formula	space group	theory	B_0 [GPa]
MgRhPt₂B	P4/mmm, tetragonal	ML-r²SCAN	201
B5Si36N5	P1	ML-r²SCAN	116